ML-r2SCAN meta-GGA predicts that a dilute Si solute in Al (I-43m) has a solution energy relative to the elemental solute of 0.6 eV.
ML-r2SCAN+rVV10 predicts that a NiTe$_{2}$ contact to ML Bi$_{2}$Se$_{3}$ has a rigid work of separation of 0.3 J/m2.
ML-HSE06 hybrid DFT gives K2HgI4 (P21/m) an estimated band gap of 2.7 eV.
ML-r2SCAN meta-GGA predicts that Ga$_{2}$AlMn$_{6}$ (P6$_{3}$/m, hexagonal) has an estimated band gap of 0.0 eV.
ML-HSE06 hybrid DFT gives Hf$_{2}$PbSiO$_{8}$ (R$\bar{3}$c, rhombohedral) an estimated band gap of 2.9 eV.
ML-r2SCAN with HSE06 band edges gives $\mathrm{H_{i}}$ in C$_{15}$H$_{13}$NO (Cc, monoclinic) (remark: further charges may be stable) an E(+/0) - E$_{VBM}$ of 1.7 eV.
ML-r2SCAN+rVV10 with HSE06 band edges gives tetragonal CuBSe$_{2}$(110) on top of cubic ZnSe(100) a band offset VBM(CuBSe$_{2}$) − VBM(ZnSe) of 0.2 eV.
ML-G0W0 with spin-orbit coupling gives KHgBr3 (R3m) an estimated band gap of 2.4 eV.
ML-r2SCAN meta-GGA gives ScKOTe (R3m, rhombohedral) a heat of formation of -2.2 eV per atom.
an ML model of a dielectric-dependent hybrid+SOC gives the NaTaO$_{3}$/SrSnO$_{3}$ heterojunction, (001) orientation, at the in-plane lattice constant of Ba$_{0.5}$Sr$_{0.5}$TiO$_{3}$ (remark: this method failed a lab check) a band offset CBM(SrSnO$_{3}$) − CBM(NaTaO$_{3}$) of -0.1 eV.
ML-r2SCAN with hybrid band edges predicts that a Sc$_{0.7}$Al$_{0.3}$O$_{1.5}$ gate dielectric on GaN (remark: a learned potential made the glass; this method failed a lab check) has a band offset CBM(Sc$_{0.7}$Al$_{0.3}$O$_{1.5}$) − CBM(GaN) of 2.0 eV.
ML-r2SCAN meta-GGA gives MgPd2Al (I4/mmm) an estimated band gap of 0.0 eV.
ML-r2SCAN+rVV10 with HSE06 band edges gives Pa-3 RuS2(100) on Pm-3m BaSnO3(100), fit 2 a band offset VBM(RuS$_{2}$) − VBM(BaSnO$_{3}$) of 0.5 eV.
ML-r2SCAN+rVV10 predicts that amorphous Zn$_{0.66}$Ga$_{0.23}$In$_{0.07}$Si$_{0.04}$O$_{1.19}$ (remark: a learned potential made the glass) has an E-modulus of 94 GPa.
ML-r2SCAN+rVV10 with HSE06 band edges gives $\mathrm{In_{i}}$ in Ga$_{2}$InSb$_{3}$ (Cc, monoclinic) (remark: further charges may be stable) an E(+/0) - E$_{VBM}$ of 0.6 eV.
ML-r2SCAN meta-GGA gives HgCdZnBeSe$_{4}$ (R3, rhombohedral) an estimated band gap of 1.3 eV.
ML-r2SCAN+rVV10 gives Mo$_{2}$TaAgS$_{6}$ (Cmcm, orthorhombic) a rigidity modulus of 30 GPa.
ML-r2SCAN+rVV10 gives InPrS$_{3}$ (Pnma, orthorhombic) a rigidity modulus of 38 GPa.
ML-r2SCAN meta-GGA predicts that Sr$_{3}$Au on a HfO$_{2}$ substrate (remark: a learned potential made the glass; this method failed a lab check) has an effective metal work function of 3.2 eV.
ML-r2SCAN with HSE06 band edges predicts that $\mathrm{N_{O}}$ in HfBi$_{2}$CaO$_{6}$ (R3, rhombohedral) (at the allowed chemical potentials that minimize its formation energy) (remark: further charges may be stable) has an E$_{form}$ (E$_{F}$ at midgap) of 2.8 eV.
ML-r2SCAN+rVV10 predicts that the Sc$_{2}$Ba$_{2}$O$_{5}$(041) surface (Pbam, orthorhombic) (from the bulk band edges) has an ionization energy of 4.3 eV.
ML-r2SCAN meta-GGA predicts that SnNd₂Sb (Cmcm) has a bulk resistivity at room temperature of 50 uOhm cm.
ML-r2SCAN+rVV10 predicts that the InS(21$\bar{3}$0) surface (P6$_{3}$/mmc, hexagonal) has an ionization energy of 5.8 eV.
ML-r2SCAN+rVV10 with HSE06 band edges predicts that rhombohedral Cr$_{2}$O$_{3}$(0001) on top of orthorhombic BaCu$_{2}$Se$_{2}$(001) has a band offset VBM(Cr$_{2}$O$_{3}$) − VBM(BaCu$_{2}$Se$_{2}$) of -2.1 eV.